Learned estimates of DFT results for known or invented materials (not simulated directly)

ML-r²SCAN+rVV10 with HSE06 band edges gives Zn (0001)/Al2O3 (11−20) (corundum type) an electron injection barrier of 2.6 eV.